Machine-learning estimates, not calculations

Within ML-predicted r2SCAN, interstitial Br in charge state -1 in BN in F-43m (zinc-blende) is found to have a rate-limiting migration barrier of 2.43 eV.

Interstitial Cu atoms [+3] in TiO2 (rutile) was studied in estimated r2SCAN, where its migration barrier equals 0.41 eV.

Interstitially diffusing S [-2] in Cu2O in Pn-3m (cuprite) was studied in surrogate HSE06, where its long-range migration barrier equals 0.39 eV.

Diffusing W interstitials carrying total charge +2 in Si in Fd-3m (diamond-cubic) was studied in estimated r2SCAN, where its hopping barrier for long-range diffusion equals 1.63 eV.

Within ML-predicted HSE06, the La_B–V_B complex in charge state +3 in zinc-blende BAs is found to have an activation energy for migration of 4.11 eV.

The +2 state of Ti atom at an interstitial site in 3C-SiC was studied in surrogate r2SCAN, where its diffusion barrier equals 2.48 eV.

Within ML-estimated r2SCAN, Sc substituting Cd and migrating via a Cd vacancy in charge state -1 in zinc-blende CdTe is found to have an energy barrier for diffusion (excluding formation) of 1.19 eV.

The Cu_C–V_C complex in TiC in Fm-3m (rock-salt) was studied in ML-r2SCAN, where its migration barrier equals 4.54 eV.

Within ML-predicted r2SCAN, Sn atom at an interstitial site with charge +2 in zinc-blende ZnS is found to have a migration energy of 1.01 eV.

Within ML-predicted r2SCAN, Cd migration by the vacancy mechanism in Ga2O3 in C2/m (β-phase, on Ga's site, paired with a vacancy of Ga, charge -4) is found to have a migration barrier of 1.99 eV.

The Ca interstitial carrying total charge +2 in AlAs (zinc-blende) was studied in ML-estimated r2SCAN, where its migration energy equals 1.51 eV.

The -2 state of Ge interstitial in InP in F-43m (zinc-blende) was studied in ML-estimated r2SCAN, where its migration barrier equals 1.05 eV.

Within ML-predicted r2SCAN, interstitial gallium diffusion in Al2O3 in C2/m (θ-phase, charge -1) is found to have a long-range migration barrier of 0.53 eV.

Pd substituting Ir and migrating via a Ir vacancy in Ir (fcc) was studied in ML-estimated r2SCAN, where its diffusion barrier equals 2.48 eV.

Within ML-predicted HSE06, interstitially diffusing F with charge -1 in Sc2O3 in Ia-3 (bixbyite) is found to have a long-range migration barrier of 1.49 eV.

Ge(i) carrying total charge +2 in LiTaO3 (rhombohedral) was studied in ML-HSE06, where its hopping barrier for long-range diffusion equals 1.64 eV.

Within surrogate r2SCAN, Co_int with charge +1 in GaSb in F-43m (zinc-blende) is found to have a long-range migration barrier of 0.51 eV.

Within ML-r2SCAN, Sn_int in the +4 charge state in fluorite CaF2 is found to have a migration barrier of 2.67 eV.

Within ML-r2SCAN, vacancy-assisted K on La sites (with V_La) carrying total charge -5 in La2O3 in P-3m1 (hexagonal) is found to have a long-range migration barrier of 1.81 eV.

Within ML-r2SCAN, the +1 state of the Sb_Be–V_Be complex in BeO in P63mc (wurtzite) is found to have a migration barrier of 2.82 eV.

Within estimated HSE06, vacancy-assisted Te on O sites (with V_O) in the 0 charge state in SiO2 in P3221 (α-quartz) is found to have a kinetic barrier to long-range diffusion of 5.07 eV.

Within ML-r2SCAN, the interstitial Nb atom in the 0 charge state in ZnSe in F-43m (zinc-blende) is found to have an energy barrier for diffusion (excluding formation) of 1.08 eV.

Within estimated HSE06, interstitial Cd, q = 0 in WSe2 in P63/mmc (bulk 2H) is found to have a migration barrier of 1.17 eV.

Interstitial Ba [+2] in hafnon, HfSiO4 was studied in estimated HSE06, where its migration barrier equals 0.6 eV.

Within surrogate r2SCAN, the Au interstitial with charge +1 in HfZrO4 in Pc (ordered ferroelectric) is found to have an energy barrier for diffusion (excluding formation) of 1.3 eV.

Within estimated r2SCAN, Ni atom at an interstitial site carrying total charge +3 in monoclinic ZrO2 is found to have a migration enthalpy of 3.31 eV.

The As_O–V_O complex, q = +3 in rock-salt MgO was studied in ML-predicted r2SCAN, where its migration barrier equals 2.72 eV.

Interstitial Ga in the +1 charge state in wurtzite ZnO was studied in ML-estimated r2SCAN, where its rate-limiting migration barrier equals 0.81 eV.

Within ML-predicted HSE06, the interstitial Mn atom in the +3 charge state in SiGe (ordered zinc-blende) is found to have a rate-limiting migration barrier of 1.02 eV.

Within ML-r2SCAN, Ta_int, q = +1 in zinc-blende ZnTe is found to have a kinetic barrier to long-range diffusion of 1.36 eV.

Hf_int, q = +4 in Y2O3 (bixbyite) was studied in surrogate HSE06, where its energy barrier for diffusion (excluding formation) equals 2.04 eV.

Within estimated r2SCAN, Hf atom at an interstitial site in the +2 charge state in GaP (zinc-blende) is found to have an activation energy for migration of 1.58 eV.